Estimated by a model fitted to DFT

ML-HSE gives a chlorine–oxygen defect pair (Cl(S)–O(S)) in molybdenite (moly disulfide) [P63/mmc] a binding energy (positive if they attract) (Cl_S(0) + O_S(0) → Cl_S–O_S(0)) of 0.17 eV.

estimated HSE predicts that a lanthanum–tellurium defect pair (La(Hf)–Te(O)) in ferroelectric orthorhombic hafnium(IV) oxide has a binding energy (positive if they attract) (La_Hf(-1) + Te_O(0) → La_Hf–Te_O(-1)) of 0.42 eV.

ML-HSE gives Ca on La's site next to Ta on Al's site in rhombohedral LaAlO3 [R-3c] a binding energy (positive if they attract) (between neutral defects) of 4.93 eV.

ML-HSE predicts that a boron–rhenium defect pair (B(Si)–Re(Hf)) in zircon-type hafnium(IV) silicate has a binding energy (positive if they attract) (B_Si(-1) + Re_Hf(+1) → B_Si–Re_Hf(0)) of 0.5 eV.

ML-HSE predicts that the cobalt–vacancy pair (Co(C)–V(C)) in cubic diamond (carbon) has a binding energy (positive if they attract) (Co_C(-1) + v_C(-2) → Co_C–v_C(-3)) of 7.64 eV.

ML-predicted HSE gives a manganese–scandium defect pair (Mn(Mg)–Sc(Mg)) in periclase (magnesium monoxide) a binding energy (positive if they attract) (between neutral defects) of 1.18 eV.

surrogate HSE gives boron-site carbon adjacent to vanadium in an interstitial position in BN (boron nitride) [F-43m] a binding energy (positive if they attract) (C_B(+1) + vanadium_i(0) → C_B–vanadium_i(+1)) of 1.77 eV.

ML-HSE gives a potassium–oxygen defect pair (K(Ge)–O(i)) in diamond-cubic germanium a binding energy (positive if they attract) (Fermi level at the valence band's top) of 1.01 eV.

ML-predicted HSE predicts that a chlorine–phosphorus defect pair (Cl(As)–P(Ga)) in ZB gallium monoarsenide has a binding energy (positive if they attract) (Cl_As(+2) + P_Ga(0) → Cl_As–P_Ga(+2)) of 1.32 eV.

ML-estimated HSE gives an arsenic–magnesium defect pair (As(O)–Mg(Al)) in theta-aluminum(III) oxide [C2/m] a binding energy (positive if they attract) (As_O(0) + Mg_Al(-1) → As_O–Mg_Al(-1)) of -0.02 eV.

ML-estimated HSE predicts that a calcium–iron defect pair (Ca(Zn)–Fe(Ga)) in InGaZnO4 (indium gallium zinc oxide) [P2/m] (ordered arrangement of the alloy atoms) has a binding energy (positive if they attract) (Ca_Zn(0) + Fe_Ga(-1) → Ca_Zn–Fe_Ga(-1)) of 0.07 eV.

ML-predicted HSE gives a phosphorus–vacancy defect pair (P(Zr)–V(O)) in monoclinic zirconium(IV) oxide a binding energy (positive if they attract) (P_Zr(-1) + v_O(0) → P_Zr–v_O(-1)) of 1.11 eV.

estimated HSE predicts that Ti on Sn's site next to interstitial Li in rutile SnO2 [P42/mnm] has a binding energy (positive if they attract) (Ti_Sn(+1) + Li_i(+1) → Ti_Sn–Li_i(+2)) of -0.09 eV.

estimated HSE gives a fluorine–tantalum defect pair (F(O)–Ta(Be)) in wurtzite beryllium monoxide [P63mc] a binding energy (positive if they attract) (F_O(+1) + Ta_Be(0) → F_O–Ta_Be(+1)) of 1.05 eV.

ML-estimated HSE gives Sn on In's site next to Sr on In's site in zinc-blende InP [F-43m] a binding energy (positive if they attract) (Sn_In(+1) + Sr_In(-1) → Sn_In–Sr_In(0)) of 0.34 eV.

ML-estimated HSE gives a silver–boron defect pair (Ag(Si)–B(Si)) in diamond cubic elemental silicon a binding energy (positive if they attract) (Fermi level at the valence band's top) of 0.73 eV.